formula	space group	functional	predicted band gap [eV]
silver magnesium aluminum selenide (Ag₂MgAlSe₄)	I4̄	ML-HSE06	0.00
lanthanum hafnium germanide (LaHfGe₃)	P6₃/mmc	ML-HSE06	0.00
silver fluoride (Ag₂F₅)	P1̄	ML-HSE06	1.55
Ti₂PoO₆	P1̄	ML-HSE06	3.71
Zn2SrBiN6	C2/m	ML-HSE06	0.00
lead tin oxide (PbSnO₃)	Pm3̄m	ML-DD-RSH-CAM with spin-orbit coupling	2.92
RuPd₂Ga₉Li₉O₂₄	P2₁/m	ML-HSE06	2.22
Ta₂Rh₃Zn intermetallic	P3̄m1	ML-HSE06	0.00
magnesium palladium oxide (Mg₇Pd₄O₁₅)	Pc	ML-HSE06	2.81
Ca6ZnHg3Bi6P2	P21	ML-HSE06	0.00
Sr₂P₂O₅	C2/m	ML-HSE06	3.97
manganese calcium selenide (MnCa₂Se₄)	Cm	ML-HSE06	0.00
Ag₆Si₂O₇	P2/c	ML-HSE06	1.59
scandium tin carbide (Sc₄Sn₂C)	I4/mmm	ML-HSE06	0.00
ordered CdTe₀.₅Se₀.₅	P3m1	ML-HSE06	1.08
O7H9N3S	P21/c	ML-HSE06	6.57
SrBa₃NaSiS₄	I4̄	ML-HSE06	2.04
strontium chromium niobium nitride (Sr₄CrNb₃N₈)	R3̄m	ML-HSE06	0.00
AmAu₄FeCa₂O₁₂	Pm	ML-HSE06	1.86
ordered MgSe₀.₆S₀.₄	C2/c	ML-HSE06	3.14
Na4KS5	P-4m2	ML-HSE06	1.86
NiIn2F8	P213	ML-HSE06	4.75
TlFO₄	Pnma	ML-HSE06	2.66
francium magnesium oxide (Fr₂MgO₂)	Pm	ML-HSE06	2.96